Estimated by a model fitted to DFT

surrogate r2SCAN+rVV10 gives Pm-3m Ni3Si(100) on P42/nmc ZrO2(001) (remark: this method failed a lab check: work of separation) a work of separation (WoS) of 2.06 J/m2. surrogate r2SCAN+rVV10 gives Fm-3m Ir2P(111) on I4/mmm ZrAl3(001) a work of separation (WoS) of 3.98 J/m2. surrogate r2SCAN+rVV10 gives monoclinic TaAs2(10-1) on top of cubic Ir(100) a work of separation (WoS) of 3.53 J/m2. surrogate r2SCAN+rVV10 predicts that Im-3m Mo(110) on P6/mmm YSi2(10-11) has a work of separation (WoS) of 3.61 J/m2. surrogate r2SCAN+rVV10 predicts that B2 HoMg(110) on top of tetragonal ZrO2(101) (remark: this method failed a lab check: work of separation) has a work of separation (WoS) of 1.74 J/m2. surrogate r2SCAN+rVV10 gives Fd-3m Pd13Te3(100) on Fm-3m Ag(100) a work of separation (WoS) of 2.33 J/m2. surrogate r2SCAN+rVV10 predicts that hexagonal CaIn2P2(0001) on top of cubic AlP(111)A has a work of separation (WoS) of 1.32 J/m2. surrogate r2SCAN+rVV10 predicts that cubic YP(100) on top of tetragonal TiAl(110) has a work of separation (WoS) of 2.14 J/m2.